formula; theory; remark; n-type Schottky barrier height [eV]
interface between Y3Au2 and CdS(0001); ML-r²SCAN with HSE06 band edges; this method failed a lab check; -0.3